# Learned estimates of DFT results (not first-principles results)

WBiMn₂Ba₂O₁₀ [#12] was studied in ML-r2SCAN+U and HSE06, where its electronic permittivity equals 5.3.

Within ML-HSE06, on the structure from r2SCAN+U, AlSrSbO₅ [#55] is found to have an electronic permittivity of 3.2.

Ti₃Tm₅DyO₁₅ [#38] was studied in ML-r2SCAN0, where its electronic permittivity equals 3.9.

Within ML-r2SCAN0, K2NiF4-type NiLa₂O₄ is found to have an electronic permittivity of 4.4.

Te₃Sn₂O₁₃ [#157] was studied in ML-r2SCAN+U, where its electronic permittivity equals 3.6.

Within ML-r2SCAN meta-GGA, Ti₂Zn₃Pb₃TeO₁₄ [#150] is found to have an electronic permittivity of 4.4.

Within ML-HSE06 hybrid DFT, cesium chloride (CsCl) [#225] is found to have an electronic permittivity of 2.4.

La2NiO5 [P21/m] was studied in ML-HSE06 hybrid DFT, where its electronic permittivity equals 5.7.

Within ML-r2SCAN meta-GGA, Ta₄Zn₃O₁₃ [#2] is found to have an electronic permittivity of 4.6.

Within ML-HSE06, on the structure from r2SCAN+rVV10, Zn₂CdSe₃ [#44] is found to have an electronic permittivity in HSE06 of 6.1.

Within ML-r2SCAN+U and HSE06, CoSrLaGeO₆ [#7] is found to have an electronic permittivity of 5.0.

C₂₀H₂₂N₈Pd [#2] was studied in ML-HSE06 hybrid DFT, where its electronic permittivity equals 2.9.